Estimates, from a fitted model

# ML-estimated band gap [eV]; ML-estimated Knoop hardness [GPa]; ML-estimated melting point [K]
NdH3Ge3O6 (R3m, no. 160) 3.60, 3.48, 790
Fe2Sr2SiO7 2.46, 7.7, 1700
GaV2HoO8 3.19, 7.7, 1600
Sr3Ho2P4S16 (Pbcn, no. 60) 3.17, 2.43, 1200
CaSr2O2Cl2 5.74, 2.22, 1600
Rb0.99Cs0.01InBr4 3.83, 0.433, 650
Cd3O2Br2 3.02, 1.40, 1100
Ag0.0535Cu0.8385Ga5.503S7.605 2.52, 3.98, 1400
Zn1.85Ca0.15TaN3 (P6_3mc, no. 186) 2.60, 10.3, 1700
BiCsSeS (R-3m, no. 166) 1.08, 0.90, 1100
ZrIn2BaTe6 0.77, 1.92, 1200
GaBr0.08S0.92O5H 5.91, 4.53, 880
TmK3P2O8 7.46, 3.31, 1600
CdTe0.95Se0.05 1.45, 0.64, 1300
AlSnS3Br 2.45, 1.50, 880
GaAlMnS4 3.63, 3.35, 1400
Pb0.99Ag0.01Se 0.24, 0.492, 1300
Ga1.72Sn0.28O3 (C2/m, no. 12) 4.67, 10.4, 1800
Al0.08Fe1.92O3 2.23, 8.4, 1700
BiLiSe2 0.21, 0.98, 1100
Ca2ZnO2Cu2Se2 (I4/mmm, no. 139) 2.33, 3.47, 1500
Y2O2.98S0.02 5.63, 8.3, 2600
CuCeCdSe3 1.65, 2.02, 1300
Cd0.85Zn0.15Te 1.61, 0.77, 1300